Machine-learning estimates, not calculations

* antifluorite dirhodium phosphide (110)/tetragonal titanium aluminide (110) interface: ML-estimated r2SCAN+rVV10 W_sep 3.77 J m-2
* P4/nmm ZrS(001) on I-42m Cu2CdGeSe4(001): ML-estimated r2SCAN+rVV10 (remark: this method failed a lab check: work of separation) W_sep 0.44 J m-2